formula  symmetry  system  method  migration barrier E$_{m}$ [eV]
PbTe  Fm$\bar{3}$m, no. 225  Pb vacancy diffusion, ion charge: 2, path: the easiest  ML-r²SCAN+rVV10 on a learned potential's paths  1.47